Machine-learning estimates for real and hypothetical materials (not first-principles results)

Q: What does ML-r2SCAN+rVV10 give for O1 Se4 Sr5 (space group I4)?
A: The valence-band hole effective mass is 1.06 m_0.

Task: estimate the ML-DFT (r2SCAN) result for F2 Na1 O2 V1 (space group P4̄2c).
Answer: valence-band hole effective mass 3.14 m_0

Q: What does ML-r2SCAN+rVV10 give for Br2 Cu1 H32 N12 O10 (space group P1̄)?
A: The valence-band hole effective mass is 25.3 m_0.

Q: What does ML-r2SCAN+U give for F6 Sr1 V1 (space group P1̄)?
A: The valence-band hole effective mass is 18.1 m_0.

Task: estimate the ML-DFT (r2SCAN) result for La2 N2 O2 Pu1 (space group I4/mmm).
Answer: valence-band hole effective mass 1.03 m_0

Task: estimate the ML-DFT (r2SCAN) result for B1 N2 O3 Y3 (space group Pmmm).
Answer: valence-band hole effective mass 1.16 m_0

Q: What does ML-DFT (r2SCAN) give for Ba3MgHf2O8 (space group P-3m1)?
A: The valence-band hole effective mass is 3.9 m_0.

Task: estimate the ML-r2SCAN+U result for lanthanum rhodate (space group C2/c).
Answer: valence-band hole effective mass 2.67 m_0

Task: estimate the ML-r2SCAN+U result for Ce2 Mo2 O7 (space group I4/mmm).
Answer: valence-band hole effective mass 3.5 m_0

Q: What does ML-DFT (r2SCAN) give for Ba2 O6 Sr1 W1 (space group R3̄)?
A: The valence-band hole effective mass is 3.8 m_0.

Q: What does ML-DFT (r2SCAN) give for C1 Cd3 Cl4 O3 (space group Pnma)?
A: The valence-band hole effective mass is 3.9 m_0.

Q: What does ML-r2SCAN+rVV10 give for C2H6O2As (space group Cmcm)?
A: The valence-band hole effective mass is 3.21 m_0.

Task: estimate the ML-r2SCAN+rVV10 result for Cs2 Na2 Pu1 Te4 (space group C2/m).
Answer: valence-band hole effective mass 1.74 m_0

Q: What does an ML model of a calculation of effective masses (r2SCAN on HSE06's structure, without spin-orbit coupling) give for Cs6 O13 Ta4 (space group P4/mmm)?
A: The avg. mh* is 3.02 m_0.

Task: estimate the ML-DFT (r2SCAN) result for K2Zn2(SeO4)3 (space group P213).
Answer: valence-band hole effective mass 18.2 m_0

Q: What does ML-DFT (r2SCAN) give for Ca1 Na2 S4 Sn1 (space group R3c)?
A: The valence-band hole effective mass is 1.68 m_0.

Task: estimate the ML-r2SCAN+rVV10, without spin-orbit coupling, averaged at 300 K, over all directions result for O9 Se3 Tl2 (space group P2₁/c).
Answer: avg. mh* 7.4 m_0

Task: estimate the ML-r2SCAN+rVV10 result for PH₃₄C₃₀NO₆ (space group Cc).
Answer: valence-band hole effective mass 20.2 m_0

Q: What does ML-DFT (r2SCAN) give for B1 Br1 O1 (space group P4/nmm)?
A: The valence-band hole effective mass is 1.47 m_0.

Task: estimate the ML-r2SCAN+rVV10 result for Se2H2 (space group Fdd2).
Answer: valence-band hole effective mass 1.43 m_0

Task: estimate the ML-DFT (r2SCAN) result for Ag2 Nb1 O6 Ta1 (space group P2₁2₁2).
Answer: valence-band hole effective mass 4.6 m_0

Task: estimate the ML-r2SCAN+rVV10 result for Ge3H9AlO9 (space group R-3).
Answer: valence-band hole effective mass 5.3 m_0

Task: estimate the ML-DFT (r2SCAN) result for ice XI (water).
Answer: valence-band hole effective mass 4.1 m_0

Q: What does ML-HSE06 with spin-orbit coupling where it matters, averaged at 300 K, over all directions give for Ac1 Cu1 Se2 (space group P2₁/c) (carriers: holes)?
A: The avg. mh* at the HSE06 level is 0.60 m_0.

Task: estimate the ML-r2SCAN+U, without spin-orbit coupling, averaged at 300 K, over all directions result for Mn3 O24 P6 Sb2 V1 (space group R3).
Answer: avg. mh* 10.3 m_0

Q: What does ML-DFT (r2SCAN) give for CdIn2F4 (space group C2/c)?
A: The valence-band hole effective mass is 0.92 m_0.

Q: What does ML-DFT (r2SCAN) give for In4 S9 Sc4 Te3 Zn4 (space group C2/m)?
A: The valence-band hole effective mass is 0.50 m_0.

Q: What does ML-r2SCAN+rVV10 give for Al1 K1 Te2 (space group C2/c)?
A: The valence-band hole effective mass is 0.99 m_0.

Task: estimate the ML-DFT (r2SCAN) result for Ca3Al2O6 (space group C2/m).
Answer: valence-band hole effective mass 1.79 m_0

Q: What does ML-DFT (r2SCAN) give for Ti2(PO4)2(SO4) (space group Cc)?
A: The valence-band hole effective mass is 4.7 m_0.

Q: What does ML-r2SCAN+rVV10 give for C₂₁H₁₄F₂Se₂ (space group P1̄)?
A: The valence-band hole effective mass is 6.0 m_0.

Q: What does ML-r2SCAN+rVV10 give for C₃₂H₃₇BrO₅ (space group P1)?
A: The valence-band hole effective mass is 16.7 m_0.